# Approximate values from a learned model

crystal, symmetry, method, bulk modulus of elasticity [GPa]
Sn4InNiSr2, Amm2, ML-DFT-r2SCAN, 51
Ga3Pd2Fe, P4/mmm, ML-DFT-r2SCAN, 146